Wherever a method is named below, the value is a machine-learned estimate of what it would give, not a calculation or measurement. Some random noise has been added.

The predicted binding energy (cost of moving the two defects far apart, all species neutral) for the defect formed when a vacancy left by a missing Zn atom captures one Hf atom in an interstitial position in ZnTe (F-43m), using ML-estimated HSE06, is 4.0 eV.
Entry for the Zn_W substitutional defect adjacent to interstitial Cu in bulk 2H-WSe2: ML-estimated HSE06 pair binding energy (energy of the isolated neutral defects minus that of the neutral pair) = about 1.7 eV.
This section concerns Sb on the Zn sublattice paired with the Na interstitial at nearest-neighbour distance in ZnO (P63mc), whose pair binding energy (energy of the isolated neutral defects minus that of the neutral pair) in ML-estimated HSE06 is 1.3 eV.
As for the Pt interstitial as a nearest neighbour of a single Fe interstitial in Si3N4, the binding energy (drop in energy from two distant neutral defects to one neutral pair) with ML-estimated HSE06 comes out at 1.6 eV.
Modelling one Re atom in place of a host N atom with an interstitial Cu atom as its nearest neighbour in orthorhombic Si2N2O with ML-estimated HSE06, one finds that the neutral binding energy (referenced to the two isolated neutral defects, positive if pairing is favoured) is about 3.6 eV.
ML-estimated HSE06 predicts the pair dissociation energy (energy needed to split the neutral pair into isolated neutral defects) for the Si_O substitutional defect as a nearest neighbour of the In_Hf substitutional defect in monoclinic HfO2 to be 1.76 eV.
ML-estimated HSE06 predicts the neutral complex binding energy for the Sb-on-O substitution immediately neighbouring the Sc_i defect in hexagonal La2O3 to be about 3.3 eV.
Going by ML-estimated HSE06, the association energy (energy released on pairing, with all species neutral) for a complex of the Cr interstitial and Sr at a site normally held by W at nearest-neighbour separation in WSe2 (P63/mmc) should be 1.57 eV.
In this work, the neutral complex binding energy for one Ti atom in an interstitial position adjacent to the H_O substitutional defect in rutile TiO2 at the ML-estimated HSE06 level is 0.5 eV.
In the ML-estimated HSE06 description of one Nb atom adsorbed on the sheet next to one Pd atom adsorbed on the sheet in monolayer MoS2, the neutral-pair binding energy (positive when the pair is more stable than its separate neutral parts) is 0.8 eV.
The ML-estimated HSE06 functional places the pair binding energy (neutral charge states, negative if unbound) for the 1NN complex of a single P atom replacing O with Au at an interstitial site in LaAlO3 at 1.9 eV.
ML-estimated HSE06 predicts the binding energy (separated minus paired, all defects neutral) for a complex of an extra Ag atom between lattice sites and an interstitial Mn atom at nearest-neighbour separation in zinc-blende CdTe to be 0.7 eV.
ML-estimated HSE06 puts the neutral-pair binding energy for the Pd-on-Al substitution and Sb substituting for O on neighbouring sites in θ-Al2O3 at about 1.4 eV.
Applied to the first-neighbour pair formed by one B atom in place of a host Mg atom and a single Fe interstitial in rock-salt MgO, ML-estimated HSE06 gives the neutral-pair binding energy as about 5.6 eV.
In ML-estimated HSE06, the pair dissociation energy (energy needed to split the neutral pair into isolated neutral defects) associated with Y at a site normally held by Zn with a single F atom replacing Se as its nearest neighbour in zinc-blende ZnSe is 0.9 eV.
Method: ML-estimated HSE06; property: defect binding energy (pair and separate parts all uncharged, positive means bound); structure: the nearest-neighbour configuration of one Cl atom in place of a host Se atom and the C interstitial in ZnSe (F-43m); value: about 1.7 eV.
The ML-estimated HSE06 binding energy (energy released when two neutral defects form a neutral pair) for a single F atom replacing P and a single Ni interstitial side by side in zinc-blende InP is about 1.57 eV.
